Surrogate-model predictions

β-Ga2O3, interstitial Cu as a nearest neighbour of an interstitial H atom by surrogate HSE06 → binding energy for E_F pinned at the conduction band's bottom 0.97 eV
bixbyite In2O3, first-neighbour pair formed by the Cr_i defect and the Sn_In substitutional defect by ML-HSE06 → binding energy (positive if they attract) (Sn_In(+1) + Cr_i(+2) → Sn_In–Cr_i(+3)) -0.69 eV
germanium, extra, interstitial Cu atom beside Ga substituting for Ge by ML-HSE06 → complex binding energy, Ga_Ge(-1) + Cu_i(+1) → Ga_Ge–Cu_i(0) 0.41 eV
HfZrO4 (Pc), La on Zr's site next to Na on Hf's site, an ordered alloy by ML-HSE06 → neutral-state association energy 0.94 eV
sphalerite ZnSe, C on Se's site next to interstitial H by ML-predicted HSE06 → binding energy (positive if they attract) (C_Se(-1) + H_i(+1) → C_Se–H_i(0)) 1.87 eV
beta-Si3N4, substitutional Be on the Si site and substitutional Si on the N site on neighbouring sites by estimated HSE06 → association energy for Be_Si(0) + Si_N(+1) → Be_Si–Si_N(+1) 4.99 eV
HfSiO4 (I41/amd), 1NN complex of the As-on-Hf substitution with Zn occupying one Si site by ML-predicted HSE06 → binding energy, neutral complex from neutral partners 3.73 eV
zircon, ZrSiO4, 1NN complex of an extra Fe atom between lattice sites with Sc at a site normally held by Si by surrogate HSE06 → binding energy (attraction positive) for Sc_Si(-1) + Fe_i(0) → Sc_Si–Fe_i(-1) 0.38 eV